Surrogate-model predictions

Crystal  Method  Remark  Interfacial work of separation [J/m2]
Ni(100) covered by CuAl(11-2)  ML-r2SCAN+rVV10  -  4.09
RuAl(110) covered by SrAg5(10-10)  ML-r2SCAN+rVV10  -  2.23
Y5Si3(0001) covered by Ag(100)  ML-r2SCAN+rVV10  -  1.99
BaI2(001) covered by NdAlO3(10-11)  ML-r2SCAN+rVV10  -  0.78
hexagonal La(0001) covered by Au(100)  ML-r2SCAN+rVV10  -  3.22
P63/mmc CuS(0001) on Pm-3m TmIn3(110)  ML-r2SCAN+rVV10  -  2.04
Pd(111) covered by Pt(100)  ML-r2SCAN+rVV10  -  3.86
Im-3m W(100) on Pm-3m PrHg(110)  ML-r2SCAN+rVV10  -  3.14
PtTe2(0001) covered by HfB2(0001)  ML-r2SCAN+rVV10  -  2.42
Nb2C(100) covered by Mo5Si3(100)  ML-r2SCAN+rVV10  -  4.14
interface between Hf(0001) and 4H-structured SiC(10−10)  ML-r2SCAN+rVV10  this method failed its lab check  4.21
I4/mmm WSi2(110) on Pnnm InS(101)  ML-r2SCAN+rVV10  this method failed a lab check: work of separation  1.34